Estimated by a model fitted to DFT

[ML-predicted HSE06] Hf0.5Zr0.5O2 in hafnia's polar orthorhombic form, with Hf and Zr in alternate (001) planes, In on Zr's site next to La on Hf's site: binding energy associated with In_Zr(+1) + La_Hf(+1) → In_Zr–La_Hf(+2) = 0.8 eV
[ML-estimated HSE06] β-Si3N4, first-neighbour pair formed by an interstitial Cr atom and the C-on-N substitution: binding energy (positive if they attract) (C_N(-1) + Cr_i(+1) → C_N–Cr_i(0)) = 1.44 eV
[ML-estimated HSE] rutile germanium(IV) oxide, complex of interstitial vanadium and Mn substituting for Ge: binding energy (positive if they attract) (Mn_Ge(-1) + vanadium_i(+1) → Mn_Ge–vanadium_i(0)) = 1.47 eV
[ML-estimated HSE06] cubic ZnS, single Si atom replacing Zn and Ca on the Zn sublattice side by side: binding energy (positive if they attract) (between neutral defects) = 0.29 eV
[ML-estimated HSE06] HfO2 (space group Pca21), Co atom at an interstitial site beside S on the O site: binding energy of the pair in charge state +3 = 0.7 eV
[ML-HSE06] monoclinic ZrO2, interstitial fluorine beside interstitial chromium: complex binding energy for total charge 0 = 0.48 eV
[ML-HSE06] bixbyite In2O3, interstitial Cu atom as a nearest neighbour of O at an interstitial site: neutral-state association energy = 1.4 eV
[surrogate HSE06] rock-salt MgO, P on Mg's site next to a vacancy of O: binding energy (positive if they attract) (P_Mg(-1) + v_O(0) → P_Mg–v_O(-1)) = 1.1 eV
[ML-predicted HSE06] theta-Al2O3 (space group C2/m), Ga on Al's site next to Y on Al's site: binding energy (positive if they attract) (Ga_Al(0) + Y_Al(0) → Ga_Al–Y_Al(0)) = 0.01 eV
[surrogate HSE06] wurtzite GaN, extra, interstitial C atom beside F substituting for N: association energy for F_N(+2) + C_i(+2) → F_N–C_i(+4) = -1.94 eV
[estimated HSE06] 3C-SiC (space group F-43m), Nb on C's site next to interstitial vanadium (V, which isn't a vacancy): binding energy (positive if they attract) (Nb_C(+1) + vanadium_i(0) → Nb_C–vanadium_i(+1)) = 0.81 eV
[ML-HSE06] wurtzite ZnO (space group P63mc), Cu interstitial beside a Cl atom occupying an O site: binding energy (positive if they attract) (Cl_O(+1) + Cu_i(+1) → Cl_O–Cu_i(+2)) = -0.44 eV
[ML-estimated HSE06] silicon, one Cl atom in an interstitial position directly beside the B_Si substitutional defect: binding energy for E_F pinned at mid-gap = 0.77 eV
[estimated HSE06] rutile (TiO2), In at a site normally held by Ti and substitutional Se on the O site side by side: binding energy when E_F lies at the host's own trapped hole's level = 0.62 eV
[ML-predicted HSE06] 2H-WSe2, substitutional Ga on the Se sublattice next to an In_W substitution: binding energy (positive if they attract) (Ga_Se(-1) + In_W(-1) → Ga_Se–In_W(-2)) = -0.04 eV
[surrogate HSE06] alpha-quartz SiO2, K_i-O_i pair: association energy for K_i(+1) + O_i(+1) → K_i–O_i(+2) = -0.76 eV
[surrogate HSE06] hexagonal La2O3 (space group P-3m1), Sn at a site normally held by La next to the Li_La substitutional defect: binding energy (positive if they attract) (between neutral defects) = 3.27 eV
[ML-HSE06] bixbyite Y2O3, first-neighbour pair formed by the N_i defect and Zn substituting for Y: charge-conserving binding energy for Zn_Y(+1) + N_i(+3) → Zn_Y–N_i(+4) = 1.2 eV
[estimated HSE06] alpha-SnO, Cu_i interstitial paired with interstitial F: energy gain upon Cu_i(+1) + F_i(-1) → Cu_i–F_i(0) = 0.53 eV
[ML-HSE06] C-type Sc2O3, Cu_Sc-P_O complex: fixed-charge binding energy (q = +4) = 3.55 eV
[ML-predicted HSE06] zinc-blende GaSb, nearest-neighbor pair of Zn at a Ga site and substitutional F on the Sb sublattice: fixed-charge binding energy for F_Sb(0) + Zn_Ga(-1) → F_Sb–Zn_Ga(-1) = 0.41 eV
[ML-predicted HSE06] SiGe, ordered as zinc blende (the real alloy is random), complex of Bi at a site normally held by Si and one Nb atom in place of a host Si atom at nearest-neighbour separation: complex binding energy for total charge +2 = -0.18 eV
[ML-estimated HSE06] germanium, As occupying one Ge site adjacent to interstitial K: pair binding energy for a Fermi level at the conduction band's bottom = 0.11 eV
[ML-estimated HSE06] zinc-blende GaAs, Sn on Ga's site next to Zr on Ga's site: binding energy when E_F lies at mid-gap = -0.27 eV